Rough figures, taken from calculations and perturbed at random.

The predicted ΔE_seg (bulk Si → interface) for Cl as an interstitial at the interface of Si0.5Ge0.5 on Si(110) (0.6×10¹⁴ per cm²) (remark: the alloy is an ordered stand-in), using approximate DFT-r2SCAN, is about -0.17 eV.
For the (+/0) defect level above the top of the valence band for a complex of a silicon dopant on an aluminum site and a nitrogen dopant on an oxygen site in theta-aluminium oxide (C2/m, monoclinic), the approximate PBE0 value is 1.97 eV.
In the approximate DFT-r2SCAN description of a vacancy of O next to a vacancy of O in ZrSiO4 (I41/amd), the metastable (−/2−) defect level above the top of the valence band is about 5.01 eV.
The predicted E_bind for neutral pair from neutral constituents (positive = bound) for a complex of a vacant oxygen site and a strontium dopant on a hafnium site in monoclinic hafnium dioxide (P21/c, monoclinic) (remark: the host may rearrange around Sr_Hf(0)), using approximate DFT-HSE06, is about 7.31 eV.
Within approximate DFT-HSE06, the E_bind for Fermi level at the host's own trapped hole's level (positive = bound) for an oxygen divacancy in monoclinic zirconium oxide comes to -0.83 eV.
Question: For a complex of antisite nitrogen on the oxygen sublattice and an aluminum dopant on a silicon site in sinoite (disilicon dinitride oxide), what is the (0/−) defect level below the bottom of the conduction band in approximate DFT-HSE06? Answer: about 4.82 eV.
